Surrogate-model predictions

At the ML-predicted r2SCAN+rVV10 level, Y2BiO2(001) [I4/mmm] with a ruthenium(0001) [P63/mmc] overlayer shows a work of separation of 3.14 J/m².

At the ML-predicted r2SCAN+rVV10 level, rubidium hexachloroplatinate (111) [Fm-3m] with a Co2MnAl(111) [Fm-3m] overlayer (remark: this method failed a lab check: work of separation) shows a work of separation of 1.36 J/m².

According to ML-predicted r2SCAN+rVV10, NaInS2(10-14) [R-3m] with a tungsten disulfide (0001) [P63/mmc] overlayer has a work of separation of 0.29 J/m².

At the ML-predicted r2SCAN+rVV10 level, tin monoxide (001) [P4/nmm] with a Sm2O2Se(01-11) [P-3m1] overlayer shows a work of separation of 0.33 J/m².

At the ML-predicted r2SCAN+rVV10 level, germanium telluride (110) [Fm-3m] with a titanium dioxide (101) [I41/amd] overlayer shows a work of separation of 0.36 J/m².

At the ML-predicted r2SCAN+rVV10 level, silicon diselenide (010) [Ibam] with an Y3Ge5(001) [Fdd2] overlayer (remark: this method failed a lab check: work of separation) shows a work of separation of 0.56 J/m².

At the ML-predicted r2SCAN+rVV10 level, Fd-3m MgSc2S4(110) on Pnma GdGaO3(001) shows a work of separation of 1.37 J/m².

According to ML-predicted r2SCAN+rVV10, Pt(001) on PbWO4(001) (scheelite structure) (remark: this method failed a lab check: a work of adhesion's change between two substrates) has a work of separation of 0.84 J/m².

At the ML-predicted r2SCAN+rVV10 level, NaInS2(10-14) [R-3m] with a Hf5Te4(110) [I4/m] overlayer (remark: this method failed a lab check: work of separation) shows a work of separation of 0.95 J/m².

According to ML-predicted r2SCAN+rVV10, Pnna GeAsSe(001) on Pcca BiGaO3(100) has a work of separation of 0.38 J/m².

According to ML-predicted r2SCAN+rVV10, a film of iridium(001) on Hf-terminated strontium hafnate (101) (remark: this method failed a lab check: a work of adhesion's change between two substrates) has a work of separation of 1.93 J/m².

At the ML-predicted r2SCAN+rVV10 level, P63/mmc BN(0001) on P63/mmc LaSeF(0001) shows a work of separation of 0.27 J/m².

At the ML-predicted r2SCAN+rVV10 level, Zr2InN(0001) [P63/mmc] with a zirconium monotelluride (11-20) [P-6m2] overlayer shows a work of separation of 2.51 J/m².

At the ML-predicted r2SCAN+rVV10 level, P6222 TaGe2(0001) on F-43m CdSe(111)A (remark: this method failed a lab check: work of separation) shows a work of separation of 1.04 J/m².

According to ML-predicted r2SCAN+rVV10, Pnma Sr2Ge(001) on P63/mmc SrCuAs(11-20) has a work of separation of 0.97 J/m².

According to ML-predicted r2SCAN+rVV10, cobalt monoboride (210) [Pnma] with a tantalum disilicide (10-10) [P6422] overlayer has a work of separation of 3.57 J/m².

According to ML-predicted r2SCAN+rVV10, Fm-3m TaC(100) on P4/mmm Sr2Nb5O9(001) has a work of separation of 1.26 J/m².

At the ML-predicted r2SCAN+rVV10 level, CuAu3(110) [Pm-3m] with a LuPd(100) [Pm-3m] overlayer shows a work of separation of 4.17 J/m².

According to ML-predicted r2SCAN+rVV10, magnesium fluoride (110) [P42/mnm] with a VIr3(100) [Pm-3m] overlayer (remark: this method failed a lab check: work of separation) has a work of separation of 1.13 J/m².

At the ML-predicted r2SCAN+rVV10 level, Pmn21 AgCd2GaS4(010) on Pnma LaAsTe(101) shows a work of separation of 0.84 J/m².

At the ML-predicted r2SCAN+rVV10 level, zirconia(110) [P21/c] with a TiAlN2(001) [P4/mmm] [rock salt (100)] overlayer (remark: this method failed a lab check: work of separation) shows a work of separation of 2.04 J/m².

According to ML-predicted r2SCAN+rVV10, BaMg2P2(0001) [P-3m1] with a bismuth ruthenate (111) [Fd-3m] overlayer (remark: this method failed a lab check: work of separation) has a work of separation of 1.9 J/m².

At the ML-predicted r2SCAN+rVV10 level, pentatitanium trisilicide (10-11) [P63/mcm] with a tantalum monoboride (010) [Cmcm] overlayer shows a work of separation of 5.13 J/m².

According to ML-predicted r2SCAN+rVV10, tungsten diselenide (0001) [P63/mmc] with a Nb4AlC3(0001) [P63/mmc] overlayer (remark: this method failed a lab check: work of separation) has a work of separation of 1.22 J/m².

At the ML-predicted r2SCAN+rVV10 level, strontium chloride (110) [Fm-3m] with a beryllium selenide (110) [F-43m] overlayer shows a work of separation of 0.5 J/m².

According to ML-predicted r2SCAN+rVV10, I4/mmm In(001) on Fm-3m Au(111) has a work of separation of 1.81 J/m².

At the ML-predicted r2SCAN+rVV10 level, calcium(110) [Fm-3m] with a nickel nitride (10-11) [P6322] overlayer shows a work of separation of 2.87 J/m².

According to ML-predicted r2SCAN+rVV10, RbNdS2(10-11) [R-3m] with a nickel subsulfide (10-11) [R32] overlayer (remark: this method failed a lab check: work of separation) has a work of separation of 0.52 J/m².

At the ML-predicted r2SCAN+rVV10 level, molybdenum ditelluride (0001) [P63/mmc] with a thorium monoselenide (100) [Fm-3m] overlayer (remark: this method failed a lab check: work of separation) shows a work of separation of 0.66 J/m².

At the ML-predicted r2SCAN+rVV10 level, Fm-3m Al(111) on Fddd TiGe2(111) shows a work of separation of 1.61 J/m².

At the ML-predicted r2SCAN+rVV10 level, Si3Ge(112) [P-4m2] [diamond structure (110)] with a molybdenum phosphide (10-10) [P-6m2] overlayer (remark: this method failed a lab check: work of separation) shows a work of separation of 2.08 J/m².

According to ML-predicted r2SCAN+rVV10, platinum(111) [Fm-3m] with an Y3Ge5(010) [Fdd2] overlayer has a work of separation of 3.46 J/m².